Surrogate-model predictions

ML-r2SCAN+rVV10 gives cubic AlSb(110) on a cubic Cs2GeF6(110) substrate a W_sep of 0.5 J/m2.
ML-r2SCAN+rVV10 gives monoclinic In2Ge2O7(110) on a rhombohedral B6As(10-11) substrate a W_sep of 2.4 J/m2.
ML-r2SCAN+rVV10 gives hexagonal ScTe(10-13) on a cubic Li2S(111) substrate (remark: this method failed a lab check: work of separation) a W_sep of 0.7 J/m2.
ML-r2SCAN+rVV10 predicts that P63/mmc Mg(0001) on Pm-3m HoRh(111) has a W_sep of 2.3 J/m2.
ML-r2SCAN+rVV10 gives Ru(0001) bonded to VN(110) (remark: this method has passed no lab check, and failed one on pairs that react) a W_sep of 4.3 J/m2.
ML-r2SCAN+rVV10 gives Pnma ScAlO3(100) on F-43m AlAs(110) a W_sep of 0.9 J/m2.
ML-r2SCAN+rVV10 gives Cmcm ZrSi(001) on P63mc ZnS(10-10) (remark: this method failed a lab check: work of separation) a W_sep of 1.2 J/m2.
ML-r2SCAN+rVV10 predicts that trigonal HfTe2(0001) on a cubic YIr2(111) substrate has a W_sep of 1.7 J/m2.